{"compound": "Ba8 Zn3", "space_group": "R-3", "method": "ML-r2SCAN", "hydrostatic bulk modulus [GPa]": 10}
{"compound": "YbRu", "space_group": "Pm-3m", "method": "ML-r2SCAN", "hydrostatic bulk modulus [GPa]": 114}